Learned estimates of DFT results for known or invented materials (not calculations).

ML-r²SCAN+rVV10 predicts that CuAu(101) bonded to C49-type ZrSi2(001) (remark: this method failed a lab check) has a work of separation of 2.60 J/m².
ML-r²SCAN+rVV10 predicts that Pt(001) bonded to C(110) (diamond type) (remark: this method failed a lab check) has a work of separation of 4.66 J/m².
ML-r²SCAN+rVV10 gives CoAl(110) bonded to B-type pentoxide-type Nb2O5(110) (remark: this method failed a lab check) a work of separation of 1.22 J/m².
ML-r²SCAN+rVV10 gives Ir(001) bonded to wolframite-type MgWO4(−111) (remark: this method failed a lab check) a work of separation of 1.17 J/m².
ML-r²SCAN+rVV10 gives Y(0001) bonded to Fe2P-type Pd2Si(11−21) (remark: this method failed a lab check) a work of separation of 3.39 J/m².
ML-r²SCAN+rVV10 gives Mg(0001) bonded to ThH2-type Pt2Si(101) (remark: this method failed a lab check) a work of separation of 2.54 J/m².
ML-r²SCAN+rVV10 predicts that Pb(111) bonded to B-terminated aluminium diboride-type TiB2(0001) (remark: this method failed a lab check) has a work of separation of 2.09 J/m².
ML-r²SCAN+rVV10 predicts that Ga(010) on Mo2B(101) (CuAl2 structure) (remark: this method failed a lab check) has a work of separation of 3.43 J/m².
ML-r²SCAN+rVV10 predicts that TiN(001) on MgSiN2(010) (β-NaFeO2 structure) (remark: this method failed a lab check) has a work of separation of 1.38 J/m².
ML-r²SCAN+rVV10 gives Re(0001) on Mg-ended KMgF3(001) (cubic perovskite structure) (remark: this method failed a lab check) a work of separation of 0.55 J/m².
ML-r²SCAN+rVV10 gives Al(111) bonded to Ta-terminated CuAl2-type Ta2B(001) (remark: this method failed a lab check) a work of separation of 3.84 J/m².
ML-r²SCAN+rVV10 predicts that Sr(111) bonded to molybdenum disilicide-type WSi2(101) (remark: this method failed a lab check) has a work of separation of 2.24 J/m².
ML-r²SCAN+rVV10 predicts that Al3Sc(111) on TiO2(110) (brookite structure) (remark: this method failed a lab check) has a work of separation of 1.44 J/m².
ML-r²SCAN+rVV10 gives Mg(0001) bonded to orthorhombic perovskite-type LaScO3(100) (remark: this method failed a lab check) a work of separation of 1.00 J/m².
ML-r²SCAN+rVV10 predicts that Ru(0001) bonded to SiC(11−20) (4H type) (remark: this method failed a lab check) has a work of separation of 3.60 J/m².
ML-r²SCAN+rVV10 predicts that Ga(010) on B-ended NbB2(0001) (aluminium diboride structure) (remark: this method failed a lab check) has a work of separation of 2.37 J/m².
ML-r²SCAN+rVV10 gives Ir(111) bonded to B-terminated CuAl2-type Mo2B(001) (remark: this method failed a lab check) a work of separation of 4.99 J/m².
ML-r²SCAN+rVV10 gives CuZn(110) bonded to C40-type VSi2(11−21) (remark: this method failed a lab check) a work of separation of 2.75 J/m².
ML-r²SCAN+rVV10 predicts that Sc(0001) bonded to Al2O3(100) (β-gallia type) (remark: this method failed a lab check) has a work of separation of 1.04 J/m².
ML-r²SCAN+rVV10 gives TiAl(101) bonded to WC-terminated ζ-Fe2N-type W2C(110) (remark: this method failed a lab check) a work of separation of 4.43 J/m².
ML-r²SCAN+rVV10 gives Ir(111) bonded to FeB-type ZrSi(210) (remark: this method failed a lab check) a work of separation of 4.50 J/m².
ML-r²SCAN+rVV10 gives Ir(111) bonded to TiSi-terminated Mn5Si3-type Ti5Si3(10−11) (remark: this method failed a lab check) a work of separation of 4.95 J/m².
ML-r²SCAN+rVV10 predicts that Rh(001) bonded to MoN-terminated δ-MoN-type MoN(11−20) (remark: this method failed a lab check) has a work of separation of 4.35 J/m².
ML-r²SCAN+rVV10 predicts that AgMg(110) bonded to lithiophosphate-type Li3PO4(110) (remark: this method failed a lab check) has a work of separation of 0.46 J/m².